Machine-learning estimates, not calculations

## SiC [F-43m], vanadium migration by the vacancy mechanism, 3C, on C's site, paired with a vacancy of C, charge +1
ML-predicted HSE06 hybrid DFT results
migration barrier: 5.61 eV